Estimates for ideal, clean interfaces

Formula & Functional & Remark & Work of separation [J m⁻²] \\
\hline
F-43m InSb(110) on F-43m TbNiSb(110) & surrogate r²SCAN+rVV10 & - & 1.65 \\
NbAs$_{2}$(001) [C2/m] deposited on Ir(111) [Fm-3m] & surrogate r²SCAN+rVV10 & - & 4.29 \\
Sb$_{2}$Te$_{3}$(0001) [R-3m] deposited on HfSe$_{3}$(10-1) [P2$_{1}$/m] & surrogate r²SCAN+rVV10 & - & 0.29 \\
InVO$_{4}$(010) [Cmcm] deposited on BaMoO$_{4}$(101) [I4$_{1}$/a] & surrogate r²SCAN+rVV10 & - & 0.57 \\
Fe$_{2}$B(101) [I4/mcm] deposited on SiO$_{2}$(001) [P4$_{1}$2$_{1}$2] & surrogate r²SCAN+rVV10 & this method failed a lab check: work of separation & 1.84 \\
Im-3m Mo(100) on P-6m2 MoP(0001) & surrogate r²SCAN+rVV10 & - & 5.38 \\
TiO$_{2}$(100) [P4$_{2}$/mnm] deposited on BaO(100) [Fm-3m] & surrogate r²SCAN+rVV10 & - & 0.46 \\
LaMg(100) [Pm-3m] deposited on SrGa$_{4}$(112) [I4/mmm] & surrogate r²SCAN+rVV10 & - & 1.79 \\
P4/mmm TiAl(001) on P63/mmc Mo2GaC(10-10) & surrogate r²SCAN+rVV10 & - & 3.82 \\
Pd(110) [Fm-3m] deposited on La$_{2}$BiO$_{2}$(103) [I4/mmm] & surrogate r²SCAN+rVV10 & - & 2.21 \\
BaAg$_{2}$(011) [Imma] deposited on RuP$_{2}$(001) [Pnnm] & surrogate r²SCAN+rVV10 & this method failed a lab check: work of separation & 1.68 \\
La$_{2}$O$_{3}$(0001) [P-3m1] deposited on AgAlSe$_{2}$(110) [I-42d] & surrogate r²SCAN+rVV10 & - & 0.81 \\
K$_{2}$PtS$_{2}$(001) [Immm] deposited on GaS(0001) [P6$_{3}$/mmc] & surrogate r²SCAN+rVV10 & - & 0.23 \\
Ta$_{6}$S(10-1) [C2/c] deposited on LaCuOSe(101) [P4/nmm] & surrogate r²SCAN+rVV10 & this method failed a lab check: work of separation & 2.02 \\
Pm-3m HoTl(100) on Fm-3m YB12(111) & surrogate r²SCAN+rVV10 & - & 3.92 \\
ZrTe(10-11) [P-6m2] deposited on HfSe$_{3}$(10-1) [P2$_{1}$/m] & surrogate r²SCAN+rVV10 & this method failed a lab check: work of separation & 2.31 \\